If I recall correctly, Na2 O3 Re1 has an ML-estimated band gap of 0.33 eV.
If I recall correctly, S5 Ti3 has an ML-estimated effective mass of electrons of 0.75 m₀.
If I recall correctly, La1 Mg12 Sc4 has an ML-estimated bulk modulus of 43 GPa.
If I recall correctly, Rb3BiCl6 has an ML-estimated C_11 of 39 GPa.